Predictions of a model fitted to DFT (not simulated directly):

amorphous SiO2/HfO2 with a mixed-oxide dipole layer (75% Be, 25% Tb) by ML-r²SCAN (remark: a learned potential made the glass; this method failed a lab check; the HfO2 is largely crystalline) → gate threshold voltage shift -0.086 V
film of C15 ScNi2 (100) on pyrochlore Gd2Sn2O7 (110) by ML-r2SCAN+rVV10 with HSE06 band edges (remark: this method failed a lab check; 4f levels left out) → n-type Schottky barrier 0.75 eV
Ba10Sr2InAg4Au4 (C222) by ML-r²SCAN → ρ(300 K) 95 μΩ-cm
BaTiO3 (P4mm), Vac_{O} by ML-HSE (remark: further charges may be stable) → transition level ε(1+/0) measured from the VBM 3.40 eV
film of orthorhombic VB (010) on perovskite CaSnO3 (001), lattice match 2 by ML-r2SCAN+rVV10 with HSE06 band edges (remark: this method failed a lab check) → n-type Schottky barrier 0.24 eV
Si6PH3 (Cmc21) by ML-HSEsol → static dielectric constant κ 8.2
Bi (R-3m), dilute-limit La incorporation by ML-r2SCAN+rVV10 → enthalpy of solution from the pure element -1.31 eV
V4Ru5Si (P4/mmm), (100) surface by an ML model of the study of adsorption in HSE06 (starting from r2SCAN's structures) → COOH adsorption energy (HSE06) -2.22 eV
La2NiPt3 (R-3m), (10-17) slab by ML-r²SCAN → γ_surf 1.24 J m⁻²
monolayer SnS on VN(100) by ML-r2SCAN+rVV10 → ideal work of separation (unrelaxed) 0.66 J m⁻²
Gd4Ga2O9 (P21/c) by ML-HSE → optical dielectric constant 3.58
a-Bi0.49Zr0.39Ba0.12O1.635 by ML-r2SCAN+rVV10 (remark: a learned potential made the glass) → ΔE_form -2.51 eV/atom
SrCd2Sb2 (P-1), Er_{Sb}, in the growth that favours it most by ML-r2SCAN+rVV10 with HSE06 band edges (remark: further charges may be stable) → formation energy with the Fermi level at midgap 2.57 eV
Fe (100)/MoSi2N4 monolayer contact by ML-r2SCAN+rVV10 with HSE06 band edges (remark: this method failed a lab check) → n-type Schottky barrier -0.09 eV
interface of In0.75Ga0.25As0.1875P0.8125 with In0.5Al0.5As0.8125P0.1875 (substrate: Zn0.875Cd0.125Se(001)) by ML-HSE06 + spin-orbit coupling (remark: this method failed a lab check) → valence-band offset (In0.75Ga0.25As0.1875P0.8125 minus In0.5Al0.5As0.8125P0.1875) -0.04 eV
a-La0.59Bi0.36P0.05O1.55 by ML-r2SCAN+rVV10 (remark: a learned potential made the glass) → mass per unit volume 6.86 g/cc